Estimates from a network trained on simulations:

Compound; Space group; System; Functional; Surface energy [J/m²]
Mo₄SiO₈; P2₁; (111) surface plane; ML-r²SCAN+U+rVV10; 1.65
CuCd₃Ta₄O₁₄; R3̄m; (0001) surface plane; ML-r²SCAN; 1.22
Al3Ga2Ge2; Immm; (101) surface; ML-r²SCAN+rVV10; 0.77
Sr₄MgSn₁₁O₁₆; Pm; (201̄) surface plane; ML-r²SCAN; 0.45
CuHf3N3Se2; R-3m; (0001) surface; ML-r²SCAN; 0.64
Sr₂HfMo₂WO₁₂; P2₁/c; (010) surface plane; ML-r²SCAN+U; 0.86
TlW2Se3; Immm; (001) surface; ML-r²SCAN+rVV10; 0.33
AsO₂; Pnma; (610) surface plane; ML-r²SCAN+U+rVV10; 0.48
SnPdTe; P2₁3; (201) surface plane; ML-r²SCAN+rVV10; 0.89
Al4GeO4; Pa-3; (111) surface; ML-r²SCAN; 1.25
RbNaLi₆Ge₂O₈; P3; (101̄0) surface plane; ML-r²SCAN; 0.73
Zr₃Tc₂Ga; P3̄m1; (0001) surface plane; ML-r²SCAN; 2.01
Mg₅Ga₅Al₂; C2/m; (001) surface plane; ML-r²SCAN; 0.69
Na₃HgBi; P2₁/m; (100) surface plane; ML-r²SCAN+rVV10; 0.38
BaSe2; P63/mmc; (10-14) surface; ML-r²SCAN; 0.29
Ba₃SrAl₈; R3m; (101̄7) surface plane; ML-r²SCAN; 0.68